Calculated results with some random noise added

{"compound": "α-quartz silica", "space_group": "No. 154", "system": "N-C pair (N_O–C_Si)", "method": "approximate HSE06", "remark": "C_Si–N_O(+2) has rearranged away from the named sites", "binding energy (positive if they attract) (Fermi level at the valence band's top) [eV]": 1.41}
{"compound": "GaAs (gallium arsenide)", "system": "vacancy-Mg pair (V_Ga–Mg_Ga)", "method": "approximate HSE06", "remark": "Mg_Ga–v_Ga can rearrange into a lower defect; v_Ga can rearrange into a lower defect", "binding energy (positive if they attract) (Mg_Ga(-1) + v_Ga(-1) → Mg_Ga–v_Ga(-2)) [eV]": -0.2}
{"compound": "Si (silicon)", "system": "Cl-Te pair (Clᵢ–Te_Si)", "method": "approximate HSE06", "binding energy (positive if they attract) (Te_Si(0) + Cl_i(+1) → Te_Si–Cl_i(+1)) [eV]": 0.71}
{"compound": "InGaZnO₄ (IGZO)", "space_group": "No. 10", "system": "Mg-Ga pair (Mg_Zn–Ga_Zn), chemically ordered alloy", "method": "approximate HSE06", "binding energy (positive if they attract) (Ga_Zn(+1) + Mg_Zn(0) → Ga_Zn–Mg_Zn(+1)) [eV]": -0.13}
{"compound": "ordered Hf₀.₅Zr₀.₅O₂", "space_group": "No. 7", "system": "Mg-C pair (Mg_Hf–C_O), chemically ordered alloy", "method": "approximate HSE06", "remark": "the host may rearrange around C_O(+4)", "binding energy (positive if they attract) (Fermi level at mid-gap) [eV]": 3}